{"compound": "tetragonal MgHgCd2Se4", "space_group": "I-42m", "system": "iodine-on-selenium substitution", "method": "ML-HSE", "remark": "further charges may be stable", "transition level above valence band (+1/0) [eV]": 1.61}
{"compound": "orthorhombic CuHgSeBr", "space_group": "Pmma", "system": "chlorine-on-selenium substitution", "method": "ML-DD-RSH-CAM", "remark": "further charges may be stable", "transition level above valence band (+1/0) [eV]": 1.19}
{"compound": "orthorhombic NaNiV3O9", "space_group": "Ama2", "system": "nitrogen-on-oxygen substitution", "method": "ML-DD-RSH-CAM", "remark": "further charges may be stable", "transition level above valence band (+1/0) [eV]": 1.95}
{"compound": "monoclinic LiNi4CoO6", "space_group": "C2/m", "system": "nickel monovacancy", "method": "ML-HSE", "remark": "further charges may be stable", "transition level above valence band (+1/0) [eV]": 0.26}
{"compound": "orthorhombic potassium tetrafluoroborate (KBF4)", "space_group": "Pnma", "system": "silver-on-boron substitution", "method": "ML-r²SCAN with HSE06 band edges", "remark": "further charges may be stable", "transition level above valence band (+1/0) [eV]": 2.53}
{"compound": "triclinic Mg3BeCd12Te4S12", "space_group": "P-1", "system": "magnesium-on-cadmium antisite defect", "method": "ML-r²SCAN with HSE06 band edges", "remark": "further charges may be stable", "transition level above valence band (+1/0) [eV]": 0.01}
{"compound": "sulvanite-type copper tantalum telluride", "system": "interstitial hafnium", "method": "ML-HSE", "remark": "further charges may be stable", "transition level above valence band (+1/0) [eV]": 1.25}
{"compound": "stannite-type silver zinc tin sulfide", "system": "antimony-on-tin substitution", "method": "ML-DD-RSH-CAM", "remark": "further charges may be stable", "transition level above valence band (+1/0) [eV]": 1.20}
{"compound": "SrMgGe", "space_group": "Pnma", "system": "interstitial Mg", "method": "ML-r²SCAN with HSE06 band edges", "remark": "further charges may be stable", "transition level above valence band (+1/0) [eV]": 0.34}
{"compound": "CoNbO4", "space_group": "C2/m", "system": "N on O's site", "method": "ML-r²SCAN with HSE06 band edges", "remark": "further charges may be stable", "transition level above valence band (+1/0) [eV]": 0.85}
{"compound": "GaInAs2", "space_group": "I-42d", "system": "Al on In's site", "method": "ML-HSE", "remark": "further charges may be stable", "transition level above valence band (+1/0) [eV]": 0.01}
{"compound": "cubic Ca3YAs3", "space_group": "P2_13", "system": "calcium-on-arsenic antisite defect", "method": "ML-r²SCAN+rVV10 with HSE06 band edges", "remark": "further charges may be stable", "transition level above valence band (+1/0) [eV]": 0.91}